SiSn3Pt4S15 (space group P1)
functional: ML-r2SCAN+rVV10
effective hole mass: 1.77 m_0

Mg2SeS (space group P63/mmc)
functional: ML-r2SCAN+rVV10, without spin-orbit coupling, averaged at 300 K, over all directions
average hole effective mass: 1.01 m_0

spinel CdDy2S4
functional: ML-HSE06 with spin-orbit coupling where it matters, averaged at 300 K, over all directions
average hole effective mass (HSE06): 0.96 m_0

Sn3LiCs2N3 (space group P2)
functional: ML-r2SCAN+rVV10
effective hole mass: 1.37 m_0

La2RbBr7 (space group Cmmm)
functional: ML-r2SCAN+rVV10
effective hole mass: 2.03 m_0

LaNd3Co2Pt2O12 (space group I-4)
functional: ML-r2SCAN+U
effective hole mass: 3.8 m_0

C14H10BrN3 (space group Cc)
functional: ML-r2SCAN+rVV10
effective hole mass: 7.9 m_0

W3Bi4O15 (space group Ima2)
functional: ML-r2SCAN
effective hole mass: 4.6 m_0

BaPbFeNbO6 (space group Aem2)
functional: ML-r2SCAN+U
effective hole mass: 1.04 m_0

GdInGeO5 (space group P21)
functional: ML-r2SCAN
effective hole mass: 4.3 m_0

MgSrSbH (space group P3m1)
functional: ML-r2SCAN+rVV10
effective hole mass: 0.60 m_0

ZrLu4O4Se4 (space group C2/m)
functional: ML-r2SCAN
effective hole mass: 0.65 m_0